Calculated results with some random noise added

crystal  symmetry  system  functional  remark  result
zinc-blende AlAs  F-43m  H interstitial next to an extra, interstitial H atom  approximate HSE06  at or just beyond a band edge in HSE06  0/-2 thermodynamic level below the CBM -0.5 eV
cubic diamond (C)  -  nearest-neighbor pair of a Si_C substitution and magnesium replacing a carbon atom  approximate HSE06  -  +1/0 level below the conduction band minimum 5.47 eV
wurtzite AlN  P63mc  Si on Al's site next to a vacancy of Al  approximate HSE06  -  -1/-2 level below the conduction band minimum 3.02 eV
monoclinic HfO2  -  C_O-Mg_Hf complex  approximate HSE06  -  transition level below conduction band (+1/0) 2.07 eV
4H-SiC  P63mc  Cl on C's site next to interstitial H  approximate HSE06  -  ε(+2/+1) measured down from the conduction band edge 0.62 eV
corundum (Al2O3)  -  Zn_Al-Zn_Al complex  approximate HSE06  -  -1/-2 level below the conduction band minimum 5.95 eV
HfZrO4  Pc  O vacancy in the first coordination shell of a single N atom replacing O, an ordered alloy  approximate HSE06  a level of N_O–v_O may be missing  CBM-referenced depth of ε(0/-1) 1.57 eV
bixbyite In2O3  Ia-3  nearest-neighbour configuration of Mo on the In sublattice and a vacancy left by a missing In atom  approximate HSE06  at or just beyond a band edge in HSE06  ε(0/-1) measured down from the conduction band edge -0.41 eV
quartz-type GeO2  -  F on O's site next to Y on Ge's site  approximate HSE06  the host may rearrange around F_O–Y_Ge(+2)  transition level below conduction band (+2/+1) 5.05 eV
monoclinic ZrO2  P21/c  Si substituting for Zr as a nearest neighbour of one Ga atom in place of a host Zr atom  approximate HSE06  the host may rearrange around Ga_Zr–Si_Zr(+1); the host may rearrange around Ga_Zr–Si_Zr(+2)  distance of the +2/+1 level below the conduction band 4.98 eV